Machine-learning estimates for possibly hypothetical materials

compound & symmetry & case & functional & remark & result \\
\hline
zinc tantalum oxide ZnTa$_{2}$O$_{6}$ & P4$_{2}$/mnm & substitutional W impurity at the Ta site, optimal growth conditions for forming the defect & ML-r2SCAN with HSE06 band edges & further charges may be stable & formation energy with the Fermi level at midgap -0.2 eV \\
yttrium iron phosphide Y$_{6}$FeP$_{2}$ & P$\bar{6}$2m & - & ML-r2SCAN+rVV10 & - & ΔE$_{f}$ -0.7 eV per atom \\
amorphous Ga54B39H7 at 2.071 g/cm³ & - & - & ML-r2SCAN+rVV10 & a learned potential made the glass & elastic modulus 115 GPa \\
Mg$_{2}$Ge$_{2}$As$_{3}$N & C2 & - & ML-r2SCANh & - & static k value 12 \\
a-Cr$_{0.8}$Ga$_{0.2}$O$_{1.9}$ on gallium nitride & - & - & ML-r2SCAN with hybrid band edges & a learned potential made the glass; this method failed a lab check & conduction band discontinuity (barrier for electrons) 0.8 eV \\
palladium chromium fluoride PdCrF$_{3}$ & R$\bar{3}$ & - & ML-r2SCAN+rVV10 & - & ΔE$_{f}$ -2.1 eV per atom \\
NaGaTe2 & Fd-3m & (110) surface & ML-r²SCAN & - & surface energy 0.2 J m⁻² \\
HfTiMoO7 & P-1 & - & ML-HSE06 with spin-orbit coupling where it matters, over all directions & - & effective mass of electrons 2.7 mₑ \\
amorphous Bi73Ta14Hf9Zn4 oxide & - & - & ML-r2SCAN+rVV10 & a learned potential made the glass & density 8.5 g/cm3 \\
Sc$_{2}$Ge$_{2}$O$_{7}$ & C2/m & - & ML-r2SCAN+rVV10 & - & B$_{0}$ 157 GPa \\
BaMgTeS & P6$_{3}$mc & - & ML-HSE & - & optical permittivity ε$_{opt}$ 4.9 \\
PdSn4 on In2AsP(001) & - & - & ML-r²SCAN & - & specific interface energy γ$_{i}$ 0.6 J m⁻² \\
magnesium beryllium selenide Mg$_{2}$BeSe$_{3}$ & R3m & evaluated at temperature T = 300 K & ML-r2SCAN+rVV10 & - & phonon thermal conductivity of the isotopically pure crystal 14 W m-1 K-1 \\
Y$_{6}$AsS$_{5}$(100) slab & C2/m & - & ML-RPBE & - & DFT-RPBE adsorption energy E$_{ads}$ of N 0.5 eV \\
P21/c La2SiO5(100) on P42/mnm SnO2(100), fit 2 & - & - & ML-r2SCAN+rVV10 with HSE06 band edges & - & VBM of La$_{2}$SiO$_{5}$ relative to SnO$_{2}$ 1.0 eV \\
barium magnesium nitride Ba$_{8}$Mg$_{3}$N$_{8}$ & C2/m & - & ML-HSE & - & estimated E$_{g}$ 0.5 eV \\